| Compound | Symmetry | System | Theory | Remark | Result |
|---|---|---|---|---|---|
| trigonal YGaPd₄Pt | P3̄m1 | - | ML-r2SCAN meta-GGA | - | ε_2 at 3 eV excluding the intraband (Drude) term 12.4 |
| tetragonal ZnAl₃O₆ | I4₁/acd | - | ML-r2SCAN meta-GGA | - | cohesive energy 5.56 eV per atom |
| orthorhombic Au₁₀Al₂Bi | Fmmm | - | ML-r2SCAN meta-GGA | - | ΔH_f (incl. SOC) -0.11 eV per atom |
| orthorhombic CuGaSeS | I2₁2₁2₁ | Si atom occupying a Ga lattice site, growth conditions most conducive to defect formation | ML-r2SCAN with HSE06 band edges | further charges may be stable | formation energy in the +1 charge state with the Fermi level at the valence band maximum -0.21 eV |